Estimated by a model fitted to DFT

We ran ML-estimated r²SCAN on diffusion of C-site Ta via C vacancies in 3C-silicon carbide (-1 charge state) and found that its migration barrier is 5.22 eV.